Learned estimates of DFT results for real and hypothetical materials (not calculations)

ML-r2SCAN run on trigonal Mo₂Ir (space group P-31m, trigonal), point defect V_{Mo}×, at the Mo-rich extreme finished: defect formation enthalpy ΔHf = 2.5 eV
ML-r2SCAN+rVV10 with HSE06 band edges run on tetragonal CdZnTe₂ (space group I-42d, tetragonal), point defect Teᵢ, at the chemical potential limit most favorable to the defect (remark: further charges may be stable) finished: defect formation enthalpy with the Fermi energy at midgap = 2.1 eV